Estimated by a model fitted to DFT

| Crystal | Symmetry | Case | Theory | Remark | Result |
|---|---|---|---|---|---|
| HfO$_2$ (hafnium(IV) oxide) | Pca2$_1$, No. 29 | Y$_{\mathrm{i}}$ migration, polar orthorhombic, q = +3 | estimated hybrid DFT (HSE06) | - | migration barrier 2.58 eV |
| diamond-cubic Ge | Fd-3m | interstitial Be next to interstitial K | surrogate hybrid DFT (HSE06) | - | binding energy (positive if they attract) (Fermi level at the valence band's top) -0.31 eV |
| alpha-quartz germanium(IV) oxide | P3$_1$21, No. 152 | N–Ni complex (N$_{\mathrm{O}}$–Ni$_{\mathrm{i}}$) | ML-estimated hybrid DFT (HSE06) | - | binding energy (positive if they attract) (N_O(0) + Ni_i(0) → N_O–Ni_i(0)) 1 eV |
| antiferrodistortive strontium titanium trioxide | - | Ga–N complex (Ga$_{\mathrm{Sr}}$–N$_{\mathrm{O}}$) | ML-estimated hybrid DFT (HSE06) | - | binding energy (positive if they attract) (Ga_Sr(+1) + N_O(-1) → Ga_Sr–N_O(0)) 0.33 eV |
| SiC (carborundum) | P6$_3$mc, No. 186 | Hf$_{\mathrm{i}}$ migration, 4H, q = +1 | surrogate DFT (r2SCAN) | - | migration barrier 2.13 eV |
| beta-Si3N4 | P63/m | Sc on Si's site next to Ti on Si's site | estimated hybrid DFT (HSE06) | shallow levels aren't counted | transition level above valence band (0/-1) 0.6 eV |
| HfZrO$_4$ (hafnium zirconate) | Pc, No. 7 | Ba–Mg complex (Ba$_{\mathrm{Zr}}$–Mg$_{\mathrm{Zr}}$), an ordered alloy | surrogate hybrid DFT (HSE06) | shallow levels aren't counted | transition level above valence band (-2/-4) 2.22 eV |
| ZnO (zinc monoxide) | - | Si$_{\mathrm{i}}$ migration, q = +2 | surrogate hybrid DFT (HSE06) | - | migration barrier 0.99 eV |
| diamond (carbon) | - | P–Y complex (P$_{\mathrm{C}}$–Y$_{\mathrm{C}}$) | ML-hybrid DFT (HSE06) | - | binding energy (positive if they attract) (Fermi level at the conduction band's bottom) -0.27 eV |
| InGaAs2 | P-4m2 | Ti migration by the interstitial mechanism, ordered zinc-blende, charge +1 | ML-estimated DFT (r2SCAN) | - | migration barrier 0.96 eV |
| GaN (gallium mononitride) | - | Se–Cu complex (Se$_{\mathrm{N}}$–Cu$_{\mathrm{i}}$) | ML-hybrid DFT (HSE06) | - | binding energy (positive if they attract) (Se_N(+1) + Cu_i(+1) → Se_N–Cu_i(+2)) -0.31 eV |
| zircon-type hafnium(IV) silicate | - | B–Ge complex (B$_{\mathrm{Si}}$–Ge$_{\mathrm{Si}}$) | ML-estimated hybrid DFT (HSE06) | - | binding energy (positive if they attract) (between neutral defects) 0.13 eV |